This document contains no calculations or measurements, only machine-learned estimates of what each named method would give. Some random noise has been added.

The ML-r2SCAN value of the minimum segregation energy (interface minus semiconductor interior, at the most favourable site) for the O_i defect sitting between the alpha-FeSi2 film and the Si(001) surface (remark: an idealized interface) is about -0.4 eV.
As for the N_i defect at the interface of Si(001) with an overlayer of amorphous HfO2 (remark: an idealized interface; a learned potential made the glass), the segregation energy per atom (most stable interface position minus a position inside the semiconductor) with ML-r2SCAN comes out at about -0.9 eV.
The film-substrate work of separation (including relaxation, with the impurity remaining on the surface where it is more stable) for Bi(0001) on CoSi2(110) (fluorite structure) with a sheet density of 7.5e14 C atoms per cm² between them (remark: not checked against measurements), according to ML-r2SCAN, is about 0.0 J/m2.
The ML-r2SCAN best-site segregation energy (interface minus semiconductor interior) for a single Zn interstitial at the plane of contact between amorphous Sc0.6La0.4O1.5 and Si(001) (remark: an idealized interface; a learned potential made the glass) is -2.9 eV.
For reference, the ML-HSE06 pair binding energy (energy of the isolated neutral defects minus that of the neutral pair) for a complex of the Nb interstitial and an interstitial Ti atom at nearest-neighbour separation in GaSb is 1.2 eV.
Evaluating the interfacial dopant segregation energy for the amorphous Zr0.6Tm0.4O1.54N0.17/Si(001) interface with a substitutional P atom (remark: an idealized interface; a learned potential made the glass) with ML-r2SCAN gives -1.05 eV.
Entry for an extra Pd atom between lattice sites located at the Ge(110)/LaRh2 boundary (remark: an idealized interface): ML-r2SCAN interface segregation energy (referenced to the dopant inside the semiconductor, negative if the best interface site attracts it) = about -1.60 eV.
Here the pairwise binding energy for a pair of adjacent defects in InGaZnO4 (P2/m) comprising interstitial Li and the B-on-Ga substitution (remark: all defects neutral) is given by ML-HSE06 as 1.53 eV.
For interstitial Al immediately neighbouring Cr at an interstitial site in silicon (remark: all defects neutral), the ML-HSE06 pair binding energy is about 1.0 eV.
For a system consisting of a complex of the W_i defect and the Ni_Ge substitutional defect at nearest-neighbour separation in SiGe, ordered as zinc blende (the real alloy is random), the ML-HSE06 pair binding energy (neutral charge states, negative if unbound) is about 2.01 eV.
The ML-r2SCAN data give the work of separation after relaxation for the Ni(001)-on-delafossite-type PdCoO2(01-12) interface carrying S at a coverage of 0.82 ML (remark: not checked against measurements) as 0.5 J/m².
Based on ML-r2SCAN, the dopant segregation energy (best interface site relative to the semiconductor interior, negative if the interface is preferred) for Sn at a site normally held by Si at the interface of SiGe(001) with an overlayer of Nb (remark: an idealized interface) is estimated at about -0.1 eV.
We consider substitutional N in the first coordination shell of a substitutional Zr atom in Si, for which the ML-HSE06 pair binding strength (energy by which the neutral pair lies below its separate neutral constituents) is 2.3 eV.
Result for LaGe on Ge(110) with a single Ni interstitial at the interface (remark: an idealized interface), ML-r2SCAN level, segregation energy: -1.74 eV.
In the ML-HSE06 description of the Al interstitial directly beside the Li-on-B substitution in cubic BN, the neutral complex binding energy is about 9.64 eV.
In this work, the defect-pair binding energy (all species neutral, positive for attraction) for the Te_Ge substitutional defect adjacent to substitutional H in Ge at the ML-HSE06 level is 2.8 eV.
Question: For Ru on Ge(110) with Mg at a site normally held by Ge at the interface (remark: an idealized interface), what is the energy of segregation (dopant at the optimal interface site minus dopant in the semiconductor) in ML-r2SCAN? Answer: about -2.1 eV.
Next is Mg on the Ge sublattice at the plane of contact between GdSi2 (ThSi2 type) and Ge(001) (remark: an idealized interface), where ML-r2SCAN puts the bulk-to-interface transfer energy (dopant energy at the best interface site minus that in the semiconductor) at -2.10 eV.
